* Sr4FeNbO8 (Cmmm), (111) surface, from the bulk band edges: ML-hybrid DFT (HSE06) electron affinity 1.32 eV
* RhAuAg2S4 (Pbam): ML-r2SCAN+rVV10 E_coh (SOC) 3.75 eV per atom
* InCd2AgS4 (Pmn21): ML-DFT (r2SCAN) estimated volume deformation potential of the band gap a_V -1.86 eV
* ordered Rb5Na2.5Li1.5HS5 (Ibam): ML-hybrid DFT (HSE06) estimated E_g^dir 3.67 eV
* NpNa2Cs3SiF12 (Cmmm): ML-r2SCAN shifted to the HSE06 gap refractive index in the long-wavelength limit 1.470
* Ni2LaSi2C (I4/mmm): ML-DFT (r2SCAN) reflectivity at 450 nm 41.0 %
* Lu4PdRh (P4/mmm): ML-DFT (r2SCAN) bulk modulus B 80 GPa
* hexagonal C(0001)/tetragonal V3S(100) junction, fit 3: ML-r2SCAN+rVV10 shortest interatomic distance across the interface 2.30 Å
* Co4OsCa (Pbam): ML-DFT (r2SCAN) elastic tensor component C33 228 GPa
* Ag2GaTe3 (Cc): ML-DFT (r2SCAN) bulk modulus B 46 GPa
* Ag2TiF6 (P42/mnm): ML-hybrid DFT (HSE06) estimated band-gap energy (incl. SOC) 4.04 eV
* V2NaCoO7 (Pnma), neutral Co vacancy, Co-rich growth conditions: ML-DFT (r2SCAN) change in total magnetization 2.15 μB
* Ca2CdBa3Se6 (I4/mmm), temperature: 300 K: ML-r2SCAN+rVV10 percentage contribution of four-phonon processes to the scattering of heat-carrying phonons 16.2
* PdBiNiY2 (C2): ML-DFT (r2SCAN) fractional change in magnetic moment per fractional change in volume 2.10
* Al5CuRh4 (P4/mmm): ML-DFT (r2SCAN) Debye characteristic temperature 521 K
* (001) Pd2Ru13 surface (P-1): ML-DFT (r2SCAN) direction-averaged surface stress (tensile positive) 2.59 N/m
* Pd8ZnAlSc5Y5 (I4/mmm): ML-DFT (r2SCAN) Young's modulus E 80 GPa
* P-4m2 AlInAs2(001) [zincblende (100)] on P-3m1 HfS2(0001): ML-r2SCAN+rVV10 interface dipole Δ -0.48 eV
* ordered Sr0.8Ca1.2TaCrO6 (P2/c), temperature: 300 K: ML-r2SCAN+U isochoric volumetric heat capacity 2.73 MJ/(m³ K)
* Ti2MnNiO7 (C2): ML-r2SCAN+U and HSE06 wavenumber of the highest-lying longitudinal polar phonon 920 cm-1
* MnLiF3 (Cmcm): ML-r2SCAN+U and HSE06 ε_0 − ε_∞ 6.2
* Al3FeAs4Ir4O24 (Ama2), temperature: 300 K: ML-r2SCAN+U lattice thermal conductivity κ_l in the c direction 12.4 W/(m·K)
* Fe3Ti4 (I-43d): ML-DFT (r2SCAN) L* 79.7
* RhCo3La8 (Cm): ML-DFT (r2SCAN) elastic tensor component C66 8.6 GPa